Rough figures, taken from calculations and perturbed at random.

For the peak energy of the highest guest-atom jump for migration of the Mg_Ti–V_Ti pair in rutile TiO2 (net charge -6) (remark: 1 of the search's elastic bands or relaxations gave no result, which could hide a lower path; The guest and the vacancy have formal charges of one sign, so they may repel, and be kept together only by the definition), the approximate HSE06 value is about 1.8 eV.
Using approximate r2SCAN, we find that the peak energy of the highest guest-atom jump for Si migration by the vacancy mechanism in SnO2 (P42/mnm, rutile, on Sn's site, paired with a vacancy of Sn, charge -4) is about 2.27 eV.
Based on approximate r2SCAN, the peak energy of the highest guest-atom jump for Co migration by the vacancy mechanism in W (Im-3m, bcc, on W's site, paired with a vacancy of W) is estimated at 1.39 eV.
Within approximate HSE06, the peak energy of the highest guest-atom jump for migration of the Cl_F–V_F pair in fluorite-type CaF2 (singly positive) comes to about 0.02 eV.
For the peak energy of the highest guest-atom jump for migration of the Ga_Y–V_Y pair in bixbyite Y2O3 (triply negative), the approximate HSE06 value is 1.75 eV.
